Estimates, from a fitted model

Columns: ML-estimated fundamental band gap [eV]; ML-estimated mean atomic volume [Å³]; ML-estimated formation enthalpy [eV per atom]; ML-estimated thermal conductivity λ [W/(cm K)]
Al3.89C2.73N0.27: 2.2 11.28 -0.39 0.120
H4C5S2Br0.15N1.85O3: 2.4 12.15 -0.29 0.0233
Sr3Ho1.7Lu0.3P4S16 [Pbcn]: 3.1 23.6 -1.32 0.0099
InAg(MoO4)2: 2.8 13.01 -1.74 0.0169
RbPb2Cl5: 4.4 28.5 -1.50 0.00472
Na4Zn(SiS3)2 [C2, No. 5]: 3.6 21.7 -1.19 0.0110
FeBiTe0.2Se2.8O9: 2.5 14.59 -1.14 0.0166
Nb4GaSe7.36S0.64: 0.12 21.5 -0.95 0.0147
VFe0.3267Ni0.0033Se2: 0.45 18.61 -0.79 0.0228
Sr2Dy0.05Y0.95NbO6: 3.9 14.04 -3.42 0.0247
K0.1Li3.9NiTeO6: 3.6 9.35 -1.89 0.0259
KFe2N2: 0.64 14.90 -0.31 0.098
Ge0.96Ti0.04O2 [P42/mnm, No. 136]: 4.5 9.35 -2.03 0.344
Ba5Ga2Se6.4Te1.6: 2.1 31.3 -1.77 0.0069
SrNi2N2: 0.66 13.88 -0.43 0.137
Mg2Ge0.1Si0.9: 0.8 21.4 -0.24 0.0471
Ba2SiS2Se2: 3.4 28.2 -1.83 0.0090
Rb3Ag9As4S16: 2.2 24.3 -0.38 0.00349
Dy2Y3S3Br9: 3.5 30.0 -2.23 0.0087
Li2AlGa2H11: 5.4 11.78 -0.10 0.0271
Si2Mo4P3As3O25: 2.3 13.04 -2.13 0.0312
Tb6TiBr10: 0.55 30.1 -1.84 0.0080
ZnCo(CN)4: 4.7 17.86 0.18 0.0373
Sn0.02TePb0.98: 0.27 33.2 -0.36 0.0195